Machine-learning estimates, not calculations

We ran estimated r²SCAN+rVV10 on HgF2(110) (Fm-3m) grown on LaFeO3(100) (Pnma) and found that its work of separation is 2.03 J/m².
When Rh(001) on La-ended La2SiO5(010) (X1 oxyorthosilicate structure) is calculated with estimated r²SCAN+rVV10 (remark: this method failed a lab check: a work of adhesion's change between two substrates), the work of separation is 1.29 J/m².
When K(110) on RuSi(110) (caesium chloride structure) is calculated with estimated r²SCAN+rVV10 (remark: this method has passed no lab check, and failed one on pairs that react), the work of separation is 1.14 J/m².
We ran estimated r²SCAN+rVV10 on Pm-3m Pd3Sn(100) on Fm-3m VH2(110) and found that its work of separation is 3.27 J/m².
We ran estimated r²SCAN+rVV10 on Cu3Au(100) (Pm-3m) grown on Sr(10-10) (P63/mmc) and found that its work of separation is 2.13 J/m².
When Cu(110) (Fm-3m) grown on W2C(101) (Pbcn) is calculated with estimated r²SCAN+rVV10, the work of separation is 4.19 J/m².
We ran estimated r²SCAN+rVV10 on Bi2O2Se(101) (I4/mmm) grown on Pb2ZrTiO6(110) (I4mm) [perovskite (100)] and found that its work of separation is 0.92 J/m².
When WSi2(001) (I4/mmm) grown on CdTe(111)B (F-43m) is calculated with estimated r²SCAN+rVV10 (remark: this method failed a lab check: work of separation), the work of separation is 0.78 J/m².